Machine-learning estimates, not calculations

zinc-blende AsGa, Li_Ga–Cl_i
functional: ML-estimated HSE
E_b (energy cost of separating the pair) for Fermi energy at mid-gap: 1.36 eV

zinc-blende SiGe [F-43m], As on Ge's site next to Bi on Si's site, an ordered alloy
functional: estimated HSE
E_b (energy cost of separating the pair) for (As_Ge-Bi_Si)[0] from As_Ge[+] + Bi_Si[−]: 0.76 eV

diamond cubic Si [Fd-3m], C at a substitutional site next to a vanadium interstitial
functional: ML-HSE
E_b (energy cost of separating the pair) for neutral defects: 0.26 eV

wurtzite AlN [P63mc], C_Al–Y_Al
functional: ML-estimated HSE
E_b (energy cost of separating the pair) for (C_Al-Y_Al)[2−] from C_Al[2−] + Y_Al[0]: 1.03 eV

wurtzite GaN, K_Ga–Si_Ga
functional: ML-HSE
E_b (energy cost of separating the pair) for neutral defects: 3.12 eV

m-O2Zr, Mg_Zr–Y_Zr
functional: surrogate HSE
E_b (energy cost of separating the pair) for (Mg_Zr-Y_Zr)[+] from Mg_Zr[+] + Y_Zr[0]: 0.9 eV

zincite (OZn), H_i–N_i
functional: ML-estimated HSE
E_b (energy cost of separating the pair) for (H_i-N_i)[0] from H_i[+] + N_i[−]: 1.79 eV

diamond (C), Co_i–F_i
functional: surrogate HSE
E_b (energy cost of separating the pair) for Fermi energy at the conduction band edge: 0.46 eV

cubic O3Y2, Lu_Y–Se_O
functional: ML-predicted HSE
E_b (energy cost of separating the pair) for neutral defects: 0.2 eV

HfO2 (hafnium oxide) [Pca21], Be_Hf–Na_Hf
functional: surrogate HSE
E_b (energy cost of separating the pair) for Fermi level at the host's own trapped hole's level: 0.9 eV

3C-CSi [F-43m], Ge_Si–S_Si
functional: ML-predicted HSE
E_b (energy cost of separating the pair) for (Ge_Si-S_Si)[0] from Ge_Si[0] + S_Si[0]: -0.04 eV

θ-Al2O3 [C2/m], Nb on Al's site next to a vacancy of Al
functional: ML-predicted HSE
E_b (energy cost of separating the pair) for Fermi energy at the conduction band edge: 0.01 eV

tetragonal GeO2, C_Ge–F_i
functional: ML-HSE
E_b (energy cost of separating the pair) for (C_Ge-F_i)[+] from C_Ge[0] + F_i[+]: 1.39 eV

N2OSi2 [Cmc21], F_O–Ni_i
functional: estimated HSE
E_b (energy cost of separating the pair) for neutral defects: 1.14 eV

beta-Ga2O3 [C2/m], Ba on Ga's site next to a vacancy of Ga
functional: ML-predicted HSE
E_b (energy cost of separating the pair) for (Ba_Ga-Va_Ga)[4−] from Ba_Ga[−] + Va_Ga[3−]: -0.12 eV

wurtzite BeO [P63mc], interstitial Cl next to interstitial H
functional: ML-predicted HSE
E_b (energy cost of separating the pair) for Fermi energy at the conduction band edge: -0.29 eV

beta-N4Si3 [P63/m], Li_i–O_i
functional: ML-estimated HSE
E_b (energy cost of separating the pair) for Fermi energy at the valence band edge: 0.5 eV

InGaZnO4 (indium gallium zinc oxide) [P2/m], La_Ga–Si_In, ordered mixed crystal
functional: ML-predicted HSE
E_b (energy cost of separating the pair) for neutral defects: 0.4 eV

2H-WSe2 [P63/mmc], Be on W's site next to Sn on W's site
functional: estimated HSE
E_b (energy cost of separating the pair) for (Be_W-Sn_W)[−] from Be_W[−] + Sn_W[0]: 0.6 eV

ordered Hf0.5Zr0.5O2 [Pc], Cr_i–O_i, ordered mixed crystal
functional: surrogate HSE
E_b (energy cost of separating the pair) for (Cr_i-O_i)[2−] from Cr_i[0] + O_i[2−]: 0.46 eV

2H-MoS2 [P63/mmc], Li on Mo's site next to W on Mo's site
functional: ML-HSE
E_b (energy cost of separating the pair) for (Li_Mo-W_Mo)[−] from Li_Mo[−] + W_Mo[0]: 0.03 eV

bixbyite In2O3 [Ia-3], Mo on In's site next to interstitial Co
functional: ML-estimated HSE
E_b (energy cost of separating the pair) for (Mo_In-Co_i)[+] from Mo_In[+] + Co_i[+] + e⁻: -0.09 eV

CuAu-I ordered In0.5Ga0.5As, Ca_In–Sb_Ga, ordered mixed crystal
functional: estimated HSE
E_b (energy cost of separating the pair) for neutral defects: 1.1 eV

diamond-cubic Ge [Fd-3m], Sn on Ge's site next to interstitial Cu
functional: ML-predicted HSE
E_b (energy cost of separating the pair) for (Sn_Ge-Cu_i)[+] from Sn_Ge[0] + Cu_i[+]: 0 eV